Surrogate-model predictions

ML-predicted r2SCAN+rVV10 gives MgCu2-type ZrW₂(110)/hexagonal Hf₅Si₃(101̄0) a work of separation of 6.04 J/m².
ML-predicted r2SCAN+rVV10 predicts that trigonal AgScSe₂(101̄0)/cubic NaCl(100) has a work of separation of 0.38 J/m².
ML-predicted r2SCAN+rVV10 predicts that orthorhombic Ta₅B₆(010)/orthorhombic WP₂(010) has a work of separation of 3.02 J/m².
ML-predicted r2SCAN+rVV10 predicts that C15 PrPt₂(100)/tetragonal Ba₂OTe(001) (remark: this method failed a lab check: work of separation) has a work of separation of 0.96 J/m².
ML-predicted r2SCAN+rVV10 gives cubic LiBr(100)/cubic NaCl(100) a work of separation of 0.47 J/m².
ML-predicted r2SCAN+rVV10 predicts that cubic RuAl(100)/hexagonal Ti(101̄0) has a work of separation of 7.27 J/m².
ML-predicted r2SCAN+rVV10 gives F-43m CuI(100) on P63/mmc MgMoN2(10-12) a work of separation of 0.8 J/m².
ML-predicted r2SCAN+rVV10 gives cubic LaSb(100)/cubic TmMg(100) a work of separation of 1.59 J/m².
ML-predicted r2SCAN+rVV10 predicts that P6/mmm VB2(10-11) on P63/mmc TaS2(0001) has a work of separation of 1.02 J/m².
ML-predicted r2SCAN+rVV10 gives hexagonal ZrNi₃(101̄0)/cubic YSb(100) a work of separation of 2.4 J/m².
ML-predicted r2SCAN+rVV10 predicts that Fm-3m NaI(100) on Pn-3m SiC2N4(110) has a work of separation of 0.18 J/m².
ML-predicted r2SCAN+rVV10 gives L12 PaIr₃(100)/α-NdB₃O₆(101̄) (remark: this method failed a lab check: work of separation) a work of separation of 1.48 J/m².